| formula | symmetry | method | remark | highest zone-center phonon [cm-1] |
|---|---|---|---|---|
| monoclinic AsO$_{2}$F | Cc | ML-r2SCAN | without LO-TO splitting | 931 |
| rhombohedral BeGeAs$_{2}$ | R3m | ML-r2SCAN | without LO-TO splitting | 551 |
| Mg4TiCd2Ge2O12 | P-1 | ML-r2SCAN | without LO-TO splitting | 797 |
| Th(HPO3)2 | P-3m1 | ML-r2SCAN | without LO-TO splitting | 2448 |
| Mg2GaPN4 | Pmn21 | ML-r2SCAN | without LO-TO splitting | 939 |
| triclinic C$_{8}$H$_{22}$Al$_{2}$F$_{2}$N$_{2}$O$_{8}$P$_{2}$ | P-1 | ML-r2SCAN | without LO-TO splitting | 3336 |
| orthorhombic SrCo$_{2}$In$_{2}$ | Amm2 | ML-r2SCAN | without LO-TO splitting | 231 |
| rhombohedral (HfH$_{6}$N$_{3}$)(BF$_{4}$) | R3m | ML-r²SCAN+rVV10 | without LO-TO splitting | 3753 |
| triclinic C$_{6}$H$_{10}$N$_{4}$O$_{4}$ | P-1 | ML-r²SCAN+rVV10 | without LO-TO splitting | 3475 |
| triclinic Mn$_{7}$Tl$_{8}$VCl$_{24}$ | P-1 | ML-r²SCAN+U+rVV10 | without LO-TO splitting | 297 |
| monoclinic Cs$_{2}$Sb$_{4}$O$_{11}$ | C2/m | ML-r2SCAN | without LO-TO splitting | 831 |
| Ti4Ni5Te6O25 | P-4m2 | ML-r²SCANh | without LO-TO splitting | 861 |
| Ba5In3HfTa3O18 | P2/m | ML-r2SCAN | without LO-TO splitting | 836 |
| monoclinic Na$_{5}$Au$_{3}$Hf$_{4}$O$_{12}$ | C2/m | ML-PBE0 | without LO-TO splitting | 758 |
| monoclinic Sr$_{5}$SnTe$_{6}$ | C2/m | ML-r²SCAN+rVV10 | without LO-TO splitting | 140 |
| Gd3BiO6 | R-3 | ML-r²SCAN+U | without LO-TO splitting | 570 |
| monoclinic ZnCu$_{2}$H$_{4}$Si | P2$_{1}$ | ML-r²SCAN+rVV10 | without LO-TO splitting | 1949 |
| monoclinic BiMnSe$_{3}$ | P2$_{1}$/m | ML-r²SCAN+rVV10 | without LO-TO splitting | 238 |
| tetragonal Rb$_{3}$Re$_{2}$CO$_{9}$ | I4$_{1}$/a | ML-r²SCANh | without LO-TO splitting | 1349 |
| YGeAsO6 | P312 | ML-r2SCAN | without LO-TO splitting | 748 |
| triclinic Ge$_{3}$TiO$_{6}$ | P1 | ML-r²SCAN+U | without LO-TO splitting | 826 |
| orthorhombic Al$_{14}$S$_{5}$ | Pnma | ML-r2SCAN | without LO-TO splitting | 451 |
| orthorhombic CsBa$_{4}$GdSbAsO$_{11}$ | P2$_{1}$2$_{1}$2$_{1}$ | ML-r2SCAN | without LO-TO splitting | 744 |
| Sc2Sn2GeTe5Se2 | P-3 | ML-r²SCAN+rVV10 | without LO-TO splitting | 254 |